ML-r2SCAN+rVV10 predicts that Pt<sub>3</sub>Sn(111) deposited on MoC(10−10) (remark: this method failed a lab check) has an ideal work of separation of 3.46 J/m².
ML-r²SCAN gives the 3C-SiC(001)/VSi<sub>2</sub> interface a specific interfacial energy of 2.66 J/m².
ML-r2SCAN with HSE06 band edges predicts that the H-terminated diamond(001)/Nb interface (remark: this method failed a lab check) has an electron Schottky barrier of 4.52 eV.
ML-HSE predicts that the Ba-Au-Bi compound BaAuBi<sub>3</sub> in Pmn2<sub>1</sub> has an estimated electronic band gap of 0.00 eV.
ML-r2SCAN+rVV10 with HSE06 band edges predicts that Cu<sub>3</sub>Au(100) [Pm-3m] on a Lu<sub>2</sub>O<sub>3</sub>(110) [Ia-3] substrate (remark: this method failed a lab check) has an electron Schottky barrier of 2.11 eV.
ML-r²SCAN gives Ac<sub>2</sub>GeMoO<sub>8</sub> in I-4 an isotopically pure average lattice thermal conductivity at 300 K (r2SCAN, BTE) of 3.09 W m-1 K-1.
ML-r²SCAN gives a dilute Ga solute in In in I4/mmm an E<sub>sol</sub> relative to the pure solute element of 0.41 eV.
ML-r2SCAN+rVV10 predicts that MnSb(10-10) [P6<sub>3</sub>/mmc] on Sr<sub>2</sub>NI(11-20) [R-3m] (remark: this method failed a lab check) has an ideal work of separation of 0.86 J/m².
ML-r²SCAN gives the barium aluminum nitride Ba<sub>3</sub>Al<sub>2</sub>N<sub>4</sub> in Pnna an isotopically pure average lattice thermal conductivity at 300 K (r2SCAN, BTE) of 2.92 W m-1 K-1.
ML-r²SCAN predicts that the palladium rhodium arsenide Pd<sub>2</sub>RhAs in Fm-3m has a formation energy of -0.20 eV/atom.
an ML model of the study of a defect (r2SCAN, against HSE06's band edges) gives H<sub>i</sub> in B<sub>4</sub>C in Cm (remark: further charges may be stable) a defect formation enthalpy at mid-gap E<sub>F</sub> under the growth conditions most favourable to the defect of 2.37 eV.
ML-r²SCAN predicts that non-crystalline Y–Si–C–N (25 at.% Y, 4 at.% Si, 43 at.% C and 28 at.% N, mass density 2.987 g cm⁻³) (remark: a learned potential made the glass) has a static k value of 15.0.
ML-r2SCAN+rVV10 predicts that PdRhTe6 in R-3 has a compression modulus of 65 GPa.
ML-r²SCAN gives Hf<sub>3</sub>InLaSr<sub>5</sub>Ge<sub>2</sub>O<sub>18</sub> in C2 a high-frequency dielectric constant of 4.04.
ML-r2SCAN+rVV10 predicts that Fm-3m CoSi2(110) on Fm-3m NaI(100) (remark: this method failed a lab check) has an ideal work of separation of 0.34 J/m².
ML-r²SCAN predicts that the (100) surface of ZrPtZn2 in F-43m has a surface energy γ of 1.60 J/m².
ML-GGA-PBEsol gives the (010) surface plane of Ta-Mo-Ga-Sn compound Ta<sub>8</sub>MoGa<sub>2</sub>Sn in Cccm a WF of 4.45 eV.
ML-r²SCAN predicts that the (112) surface plane of Y-Ni-Rh compound Y<sub>4</sub>NiRh<sub>3</sub> in Pmmm has a surface energy γ of 1.31 J/m².
ML-r²SCAN gives the Y-Ni-Cu-Al compound YNiCuAl in R3m an estimated electronic band gap of 0.00 eV.
ML-HSE predicts that the lutetium scandium thallium oxide Lu<sub>3</sub>Sc<sub>3</sub>Tl<sub>2</sub>O<sub>12</sub> in P-3m1 (remark: without LO-TO splitting) has a highest-frequency Γ mode without LO–TO splitting of 691 cm-1.
ML-r²SCAN gives the (10-11) surface plane of Pt-Bi compound Pt<sub>3</sub>Bi<sub>2</sub> in P6<sub>3</sub>/mmc a WF of 4.37 eV.
ML-r²SCAN predicts that BiInO<sub>2</sub>F<sub>2</sub> in Pna2<sub>1</sub> has a modulus of elasticity in shear of 39.0 GPa.
ML-r2SCAN with HSE06 band edges gives N<sub>O</sub> in calcium tantalum oxide Ca<sub>4</sub>Ta<sub>2</sub>O<sub>9</sub> in P2<sub>1</sub>/c (in the growth environment that most promotes this defect) (remark: further charges may be stable) a defect formation enthalpy with the Fermi energy at midgap of 1.54 eV.
ML-r2SCAN+rVV10 gives an In(101) contact to 1L-InSe an unrelaxed work of adhesion of 0.35 J/m².
ML-r2SCAN+rVV10 gives GaAl(H<sub>2</sub>S)AgF<sub>5</sub>·H<sub>2</sub>O in P1 a compression modulus of 38.1 GPa.
ML-r2SCAN+rVV10 gives MgPb<sub>3</sub>Se<sub>2</sub>S<sub>2</sub> in I4/mmm (temperature: 300 K) an isotopically pure lattice thermal conductivity of 1.33 W m-1 K-1.
ML-GGA-PBEsol gives the yttrium palladium phosphide Y<sub>2</sub>Pd<sub>12</sub>P<sub>7</sub> in P-6 a compression modulus of 167 GPa.
ML-r2SCAN+rVV10 predicts that non-crystalline InGaWO<sub>x</sub> (In:Ga:W = 47:45:8) (remark: a learned potential made the glass) has an E-modulus of 104 GPa.
ML-r2SCAN with HSE06 band edges gives P<sub>Y</sub> in YPO<sub>4</sub> in Cmcm (remark: further charges may be stable) a (-1/0) charge transition level above the VBM of 5.93 eV.
ML-HSE predicts that USeO<sub>6</sub> in Amm2 has a high-frequency dielectric constant of 3.20.
ML-r²SCAN predicts that Nb5Si3 on Ga2AsP(001) has a specific interfacial energy of 1.04 J/m².
ML-r2SCAN+rVV10 gives Al(001) deposited on ZnO(11−20) (remark: this method failed a lab check) an ideal work of separation of 1.70 J/m².